Estimates, from a fitted model

Columns: ML-estimated forbidden gap [electron volts]; ML-estimated heat conductivity [W m⁻¹ K⁻¹]; ML-estimated enthalpy of formation [eV/atom]; ML-estimated volume per atom [Å³ per atom]; ML-estimated high-frequency dielectric constant
Mn$_{2}$Pb$_{4}$S$_{6}$O$_{21}$ 4.18, 1.4, -1.60, 13.60, 3.49
Te$_{0.06}$As$_{2}$S$_{2.94}$ 2.36, 1.5, -0.18, 24.0, 7.1
KSmSiS$_{4}$ 3.44, 1.2, -1.66, 25.0, 4.72
KGdO$_{2}$ [R-3m, No. 166] 5.28, 4.8, -3.00, 16.68, 3.53
Cu$_{1.56}$Ni$_{0.44}$O 2.28, 3.8, -0.68, 12.05, 7.0
K2Er3AgSe6 2.18, 1.2, -1.74, 26.8, 5.8
Cs2Al2Sb1.85Ni0.15O7 3.80, 1.4, -2.35, 19.37, 3.02
Na$_{2}$Ga$_{2}$GeSe$_{6}$ 2.57, 1.0, -0.83, 26.4, 5.2
CdGa4As4Se 1.29, 5.6, -0.46, 23.6, 10.2
Li$_{1.98}$Ag$_{0.02}$GePbS$_{4}$ 2.38, 1.3, -0.89, 20.7, 7.0
KNaMoO$_{4}$ 4.56, 2.1, -2.20, 16.24, 2.77
Ag$_{2}$SiTe$_{3}$ 0.88, 0.41, -0.13, 29.2, 10.6
Dy$_{1.9}$Er$_{0.1}$O$_{3}$ [Ia-3, No. 206] 5.10, 6.7, -3.88, 15.06, 3.60
LiZnP0.95As0.05 2.04, 6.3, -0.67, 16.17, 8.4
V$_{1.8}$Sb$_{0.2}$O$_{3}$ 0.52, 3.7, -2.45, 10.29, 7.6
NaAlI$_{14}$ 1.50, 0.43, -0.40, 44.8, 5.5